Estimates from a network trained on simulations for possibly hypothetical materials (not simulated directly):

ML-DFT-HSE06 run on rhombohedral KNaHF (space group R3m, No. 160) finished: predicted band-gap energy = 5.27 eV
ML-DFT-r2SCAN run on orthorhombic TlRb8AuO (space group Cmcm, No. 63), (0 1 0) surface plane finished: work function φ = 2.01 eV
ML-DFT-r2SCAN run on rhombohedral TlBi(SO4)2 (space group R-3, No. 148) finished: formation energy per atom = -1.47 eV/atom
ML-r2SCAN+rVV10 with HSE06 band edges run on monoclinic Al4SnSe7 (space group Pc, No. 7), substitutional Mg on the Al site (remark: further charges may be stable) finished: E(0/-1) - E_VBM = 0.76 eV
ML-DFT-r2SCAN run on non-crystalline SiAlON (27.6 at.% Si, 9.2 at.% Al, 51.9 at.% O and 11.4 at.% N) (remark: a learned potential made the glass) finished: formation energy = -2.55 eV/atom
ML-DFT-r2SCAN run on monoclinic Cu2WO6 (space group P2_1, No. 4) finished: predicted band-gap energy = 0.30 eV
ML-r2SCAN+rVV10 with HSE06 band edges run on Zn2Sn2As3P (space group C2), Al on Zn's site (remark: further charges may be stable) finished: E(+1/0) - E_VBM = 0.96 eV
ML-r2SCAN, quasi-harmonic to first order run on cubic Ac3AlN (space group Pm-3m, No. 221) finished: mean linear thermal expansion coefficient at 300 K from r2SCAN = 9.1 10⁻⁶/K
ML-r2SCAN+rVV10 run on Pd(111) bonded to RuB2(210) (remark: this method failed a lab check) finished: ideal work of separation = 3.77 J/m2
ML-DFT-r2SCAN run on Li9Sc6V6In3O34 (space group P3), neutral O vacancy, O-rich finished: formation enthalpy = 0.17 eV
ML-DFT-HSE06 run on trigonal Li2PuBr6 (space group P-31m, No. 162) finished: predicted band-gap energy = 2.07 eV
ML-r2SCAN+rVV10 run on non-crystalline S-Ge-Sb (31 at.% Ge and 13 at.% Sb, balance S) (remark: a learned potential made the glass) finished: formation energy = -0.22 eV/atom